Sc2Si2Y (P4/mbm) was studied in ML-r²SCAN, where its predicted band gap equals 0.00 eV.
Within ML-HSE06, monoclinic AlRhF6 (C2/m) is found to have a predicted band gap of 4.08 eV.
triclinic Au3V2CaK9O15 (P-1) was studied in ML-r²SCAN, where its predicted band gap equals 2.31 eV.
Within an ML model of a learned potential, amorphous Mg83Al14Sc3 oxide is found to have a density of 2.96 g/cm³.
orthorhombic CuIrNi2 (221) (Pmm2) was studied in ML-r²SCAN, where its work function equals 5.07 eV.
In0.6875Ga0.3125As/In0.3125Al0.6875As0.375P0.625 on GaAs(001) was studied in ML-HSE06 with spin–orbit coupling (remark: this method failed a lab check), where its hole barrier from the first layer into the second equals 0.84 eV.
Within an ML model of a dielectric-dependent hybrid with spin–orbit coupling, the junction between Ba0.5Pb0.5Hf0.75Ge0.25O3 and KNb0.25Ta0.75O3, (001) orientation, at the in-plane lattice constant of BaTiO3 (remark: this method failed a lab check) is found to have a hole barrier from the first layer into the second of 0.65 eV.
Sc6Bi3SeS2 (C2/m) was studied in ML-r²SCAN, where its plasma frequency equals 2.93 eV.
Within ML-r2SCANh, monoclinic N2Si2O7 (C2/m) is found to have a formation energy of -1.64 eV per atom.
the interface between AlCo and a-HfSiO4 was studied in ML-r²SCAN (remark: a learned potential made the glass), where its unrelaxed work of separation equals 1.24 J/m².
Within an ML model of the study of adsorption in HSE06 (starting from r2SCAN's structures), tetragonal Re3SiAs6 (211) (I4/mmm) is found to have an adsorption energy of S by HSE06 of -1.02 eV.
monoclinic MnGe2N3 (131) (C2/m) was studied in ML-r²SCAN, where its work function equals 4.40 eV.
trigonal TiCaPoO6 (P312) was studied in ML-r²SCAN, where its electron effective mass equals 0.80 electron masses.
Within ML-r2SCAN with HSE06 band edges, the VRh/6H-SiC(0001) interface (remark: this method failed a lab check) is found to have an electron barrier of 1.10 eV.
Within ML-r2SCAN+rVV10, melt-quenched amorphous Ti–Nb–Zn–O (17.4 at.% Ti, 13 at.% Nb, 1.3 at.% Zn and 68.4 at.% O) (remark: a learned potential made the glass) is found to have a density of 4.26 g/cm³.
Within ML-r2SCAN+rVV10, triclinic C8H8OTe2 (P-1) is found to have an electron effective mass of 1.93 electron masses.
Within ML-r²SCAN, Hf3AlRe (Cmmm) is found to have a bulk modulus of 142 GPa.
a-Hf0.9Be0.1O1.9/GaN was studied in ML-r2SCAN with hybrid band edges (remark: a learned potential made the glass; this method failed a lab check), where its electron barrier equals 1.93 eV.
BaCu5As3 (Cmcm) was studied in ML-r²SCAN, where its plasma frequency equals 3.27 eV.
The (011) surface of Ca2Y2BeO7 (Pm) was studied in ML-r2SCAN+rVV10, where its ionization energy equals 4.73 eV.
triclinic Al2CrSi2BiO10 (P-1) was studied in ML-r2SCAN, with HSE06's ε∞, where its static dielectric constant equals 11.4.
YSb (P-1) was studied in ML-r2SCAN+rVV10, where its predicted band gap equals 0.00 eV.
monolayer SnSe on Al(100) was studied in ML-r2SCAN+rVV10, where its unrelaxed work of separation equals 0.59 J/m².
Within ML-r²SCAN, monoclinic NbSi34 (Cm) is found to have a formation energy of 0.07 eV per atom.
Within ML-r2SCAN+rVV10, amorphous Ga9Ge11Te63Se17 (remark: a learned potential made the glass) is found to have a Young's modulus of 20.3 GPa.
Within ML-HSE06, monoclinic C17H14N4S (P21) is found to have a predicted band gap of 3.35 eV.
tetragonal Zn6Ca2Ge5 (I4/mmm) was studied in ML-r²SCAN, where its plasma frequency equals 3.61 eV.
tetragonal NiTlFr2OF5 (I4mm) was studied in ML-HSE06, where its predicted band gap equals 2.62 eV.
Within ML-r²SCAN, amorphous SiO2/HfO2 with a dipole layer of Cs oxide (10.9×10¹⁴ cations/cm²) (remark: a learned potential made the glass; this method failed a lab check; the HfO2 is largely crystalline) is found to have a threshold shift of -2.185 V.
Within ML-r2SCAN+rVV10 with HSE06 band edges, rhombohedral BaTiO3(11-20) grown on In2S3(001) is found to have a valence offset (film less substrate) of -1.45 eV.
RuZn3 on SiGe(001) was studied in ML-r²SCAN, where its interface energy equals 0.75 J/m².
monoclinic MoSi2O7 (P21) was studied in ML-r2SCAN+rVV10, where its hole mass equals 6.4 m_e.